Machine-learning estimates, not calculations

compound & case & functional & binding energy (positive if they attract) (B_Al(0) + Te_O(+2) → B_Al–Te_O(+2)) [eV] \\
\hline
θ-Al2O3 & B on Al's site next to Te on O's site & estimated HSE06 & 1.69 \\